Output of a DFT surrogate for real and hypothetical materials

Within ML-DFT (r2SCAN), crystalline Ti3YC4 on amorphous ZrO2 (remark: a learned potential made the glass; this method failed a lab check) is found to have a Φm,eff of 3.60 eV.

cubic RuSi(110) on top of antiperovskite Na₃OCl(100) was studied in ML-r2SCAN+rVV10 with HSE06 band edges, where its valence band lineup (RuSi measured from Na₃OCl) equals 2.86 eV.

Within ML-r2SCAN with HSE06's shift, amorphous Zr–O–N (35.5 at.% Zr, 51.6 at.% O and 12.9 at.% N) (remark: a learned potential made the glass; this method failed a lab check) is found to have an estimated Tauc optical gap of 3.60 eV.

N on O's site in K2Pb(SO4)2 (space group R-3m) was studied in ML-hybrid DFT (HSE06) (remark: further charges may be stable), where its (0/1-) charge transition level above the VBM equals 2.05 eV.

Within ML-r2SCAN with HSE06's shift, amorphous Sn₃₀.₄₃Hf₂.₃₄In₀.₆₇O₆₆.₅₆ (remark: a learned potential made the glass; this method failed a lab check) is found to have an estimated Tauc optical gap of 2.36 eV.

intermetallic ScIrSn(101) surface (space group Pnma) was studied in ML-DFT (r2SCAN), where its r²SCAN ΔE_ads(O) equals -1.59 eV.

Within ML-r2SCAN+D4, a (31-1) slab of K₂Bi₈Se₁₃ (potassium bismuth selenide) (space group C2/m) is found to have a surface energy σ of 0.34 J/m^2.

Y₂Mn₈C₃N₃(110) surface (space group Cmmm) was studied in ML-RPBE, where its ΔE_N (RPBE) equals -0.99 eV.

Within ML-DFT (r2SCAN), RbCeHgO₃ (rubidium cerium mercury oxide) (space group P-1) is found to have an estimated energy band gap of 1.08 eV.

Within ML-DFT (r2SCAN), a (11-3) slab of ThZn₃As₂ (thorium zinc arsenide) (space group C2/m) is found to have a workfunction of 3.92 eV.

Within ML-DFT (r2SCAN), amorphous Si₂₆.₄Zr₄.₇Al₂.₇O₆₆.₂ (remark: a learned potential made the glass) is found to have a static dielectric constant of 5.09.

Ca₁₅Mn₄In₆Co₉Cu₂Sn₃ (space group P-6m2) was studied in ML-DFT (r2SCAN), where its shear modulus equals 26.7 GPa.

Within ML-DFT (r2SCAN), Be₅Te₃Se₂ (space group I-4m2) (temperature: 300) is found to have an isotopically pure average lattice thermal conductivity at room temperature (r2SCAN, BTE) of 56 W m-1 K-1.

A (101) slab of Mg₂ReC₂ (magnesium rhenium carbide) (space group Pnma) was studied in ML-DFT (r2SCAN), where its surface energy σ equals 1.17 J/m^2.

CoSbP(010) surface (space group Pbca) (from the bulk band edges) was studied in ML-hybrid DFT (HSE06), where its E_vac − E_VBM equals 5.29 eV.

Li₃Pb₂PaS₆ (lithium lead protactinium sulfide) (space group C2/m) was studied in ML-HSE06, on the structure from r2SCAN, where its high-frequency dielectric constant (HSE06) equals 6.53.